# Values estimated by a neural network for possibly hypothetical materials

[an ML model of a dielectric-dependent hybrid+SOC] SrHfO3/Ba0.5Ca0.5Zr0.25Hf0.75O3 on KTaO3(001) (remark: this method failed a lab check): ΔE_v (SrHfO₃ relative to Ba₀.₅Ca₀.₅Zr₀.₂₅Hf₀.₇₅O₃) = 0.00 eV
[an ML model of a dielectric-dependent hybrid+SOC] interface of β-Ga₁.₂₅Al₀.₇₅O₃ with β-Ga₁.₇₅In₀.₂₅O₃ grown on β-AlIn₀.₅Ga₀.₅O₃(010) (remark: this method failed a lab check): ΔE_v (β-Al₀.₇₅Ga₁.₂₅O₃ relative to β-In₀.₂₅Ga₁.₇₅O₃) = 0.07 eV
[an ML model of a dielectric-dependent hybrid+SOC] interface of NaTaO₃ with LaSc₀.₇₅Al₀.₂₅O₃ grown on PrScO₃(001) (remark: this method failed a lab check): ΔE_v (NaTaO₃ relative to LaAl₀.₂₅Sc₀.₇₅O₃) = 0.00 eV
[an ML model of a dielectric-dependent hybrid+SOC] β-Al1.25In0.5Ga0.25O3/β-In0.75Sc1.25Se3 on β-Al0.5Ga1.5O3(001) (remark: this method failed a lab check): ΔE_v (β-Al₁.₂₅In₀.₅Ga₀.₂₅O₃ relative to β-In₀.₇₅Sc₁.₂₅Se₃) = -0.61 eV
[an ML model of a dielectric-dependent hybrid+SOC] LaInO3/Ba0.5Ca0.5Zr0.75Ge0.25O3 on Ba0.5Sr0.5Zr0.75Hf0.25O3(001) (remark: this method failed a lab check): ΔE_v (LaInO₃ relative to Ba₀.₅Ca₀.₅Zr₀.₇₅Ge₀.₂₅O₃) = 0.50 eV
[an ML model of a dielectric-dependent hybrid+SOC] β-Al1.5In0.25Ga0.25O3/β-Al0.5In0.25Ga1.25O3 on β-Al0.75Ga1.25O3(010) (remark: this method failed a lab check): ΔE_v (β-Al₁.₅In₀.₂₅Ga₀.₂₅O₃ relative to β-Al₀.₅In₀.₂₅Ga₁.₂₅O₃) = -0.31 eV
[an ML model of a dielectric-dependent hybrid+SOC] interface of PbTiO₃ with Pb₀.₅Sr₀.₅SnO₃ grown on Sr₀.₅Pb₀.₅Zr₀.₇₅Sn₀.₂₅O₃(001) (remark: this method failed a lab check): ΔE_v (PbTiO₃ relative to Sr₀.₅Pb₀.₅SnO₃) = 0.65 eV
[an ML model of a dielectric-dependent hybrid+SOC] interface of β-AlGa₀.₇₅In₀.₂₅O₃ with β-Al₀.₂₅In₀.₅Ga₁.₂₅O₃ grown on β-Al₁.₅In₀.₂₅Ga₀.₂₅O₃(010) (remark: this method failed a lab check): ΔE_v (β-AlIn₀.₂₅Ga₀.₇₅O₃ relative to β-Al₀.₂₅In₀.₅Ga₁.₂₅O₃) = -0.26 eV
[an ML model of a dielectric-dependent hybrid+SOC] β-Al0.75In0.25GaO3/β-Al0.5In0.25Ga1.25O3 on β-Al0.5Ga1.5O3(−201) (remark: this method failed a lab check): ΔE_v (β-Al₀.₇₅In₀.₂₅GaO₃ relative to β-Al₀.₅In₀.₂₅Ga₁.₂₅O₃) = -0.11 eV
[an ML model of a dielectric-dependent hybrid+SOC] β-Al0.25In0.25Ga1.5O3/β-Al1.5In0.25Ga0.25O3 on β-AlGaO3(−201) (remark: this method failed a lab check): ΔE_v (β-Al₀.₂₅In₀.₂₅Ga₁.₅O₃ relative to β-Al₁.₅In₀.₂₅Ga₀.₂₅O₃) = 0.33 eV
[an ML model of a dielectric-dependent hybrid+SOC] interface of LaSc₀.₇₅Al₀.₂₅O₃ with Pb₀.₅Sr₀.₅ZrO₃ grown on GdScO₃(001) (remark: this method failed a lab check): ΔE_v (LaAl₀.₂₅Sc₀.₇₅O₃ relative to Sr₀.₅Pb₀.₅ZrO₃) = -0.86 eV
[an ML model of a dielectric-dependent hybrid+SOC] interface of LaSc₀.₇₅Al₀.₂₅O₃ with Sr₀.₅Ba₀.₅TiO₃ grown on SrHfO₃(001) (remark: this method failed a lab check): ΔE_v (LaAl₀.₂₅Sc₀.₇₅O₃ relative to Ba₀.₅Sr₀.₅TiO₃) = -0.43 eV
[an ML model of a dielectric-dependent hybrid+SOC] La0.5Y0.5ScO3/BaZr0.5Sn0.5O3 on Ba0.5Pb0.5HfO3(001) (remark: this method failed a lab check): ΔE_v (La₀.₅Y₀.₅ScO₃ relative to BaZr₀.₅Sn₀.₅O₃) = 0.50 eV
[an ML model of a dielectric-dependent hybrid+SOC] interface of β-Al₁.₂₅In₀.₂₅Ga₀.₅O₃ with β-AlGa₀.₅In₀.₅O₃ grown on β-Al₀.₅In₀.₅GaO₃(−201) (remark: this method failed a lab check): ΔE_v (β-Al₁.₂₅In₀.₂₅Ga₀.₅O₃ relative to β-AlIn₀.₅Ga₀.₅O₃) = -0.26 eV
[an ML model of a dielectric-dependent hybrid+SOC] BiScO3/KNbO3 on SrHfO3(001) (remark: this method failed a lab check): ΔE_v (BiScO₃ relative to KNbO₃) = 0.33 eV
[an ML model of a dielectric-dependent hybrid+SOC] β-Al0.25Ga1.75O3/β-Al1.25In0.25Ga0.5O3 on β-Ga2O3(010) (remark: this method failed a lab check): ΔE_v (β-Al₀.₂₅Ga₁.₇₅O₃ relative to β-Al₁.₂₅In₀.₂₅Ga₀.₅O₃) = 0.17 eV